Estimated by a model fitted to DFT

MgRh<sub>2</sub>O<sub>4</sub> (111) [Fd-3m] covered by Ag<sub>3</sub>Sn (100) [Pmmn]
functional: ML-predicted r2SCAN+rVV10
remark: this method failed a lab check: work of separation
interfacial work of separation: 1.88 J m⁻²